Machine-learning estimates for possibly hypothetical materials

compound; space group; functional; refractive index for 589 nm light polarised parallel to the c-axis
NH4MnCl3; P63; ML-r2SCAN+U+rVV10 shifted to the HSE06 gap; 1.72
Rb2PtSe2; C2/c; ML-r2SCAN+rVV10 shifted to the HSE06 gap; 2.30
Ni2RhSbO6; I4/m; ML-r2SCAN shifted to the HSE06 gap; 2.42
Ba4HfRu3O12; R-3m; ML-r2SCAN shifted to the HSE06 gap; 2.68